# Estimates from a network trained on simulations (not simulated directly)

ML-r2SCAN+rVV10 gives ML PtSe$_2$/Ti(10$\bar{1}$1) an unrelaxed W$_{sep}$ of 5.02 J/m2.

ML-r²SCAN predicts that RhRu$_2$O$_6$ (Cmmm, orthorhombic) has a ΔH$_f$ of -1.12 eV per atom.

ML-r²SCAN gives $\mathrm{Va_{Pt}}^{0}$ in La$_4$RuPt$_2$ (Pbam, orthorhombic) (Pt-rich chemical potentials) an E$_f$ of 2.79 eV.

ML-r²SCAN gives a neutral O vacancy in Ni11V4O16 (P-1) (O-rich) an E$_f$ of 4.29 eV.

ML-r2SCAN+rVV10 gives ordered Ba$_{0.75}$Sr$_{0.25}$Ge (P3m1, trigonal) a ΔH$_f$ of -0.67 eV per atom.

ML-r²SCAN gives the a-HfSiO$_4$–largely disordered LaZr interface, with 4.5 interfacial O atoms per nm² (remark: a learned potential made the glass) a rigid work of separation of 2.75 J/m2.

ML-r²SCAN predicts that largely disordered LuCa on amorphous HfO2 (remark: a learned potential made the glass; this method failed a lab check) has an eWF of 3.31 eV.

ML-r2SCAN+rVV10 predicts that the (101) surface of MnZrO4 (I41/a) has a surface energy per unit area of 1.70 J/m2.

ML-r²SCAN gives Ru and Fe on each other's sites in FeRu7 (Fmmm) (charge: 0) an antisite pair formation energy (nearby sites) of -0.20 eV.

ML-r²SCAN gives Ti$_2$PtSi$_2$ (P4/mbm, tetragonal) a ΔH$_f$ of -0.92 eV per atom.

ML-r²SCAN predicts that YO(O$_2$) (Cmcm, orthorhombic) has an electron effective mass of 2.49 mₑ.

ML-r²SCAN predicts that Sc$_2$Zr$_8$O$_{19}$(1 0 0) surface (P$\bar{4}$m2, tetragonal) has a surface energy per unit area of 1.31 J/m2.